Estimates for ideal, clean interfaces

[surrogate r2SCAN+rVV10] TiGa3 (101) deposited on dimolybdenum carbide (111): ideal work of separation (W_sep) = 4.01 J/m²
[surrogate r2SCAN+rVV10] copper (111) deposited on magnesium hydride (100) (remark: this method failed a lab check: work of separation): ideal work of separation (W_sep) = 1.67 J/m²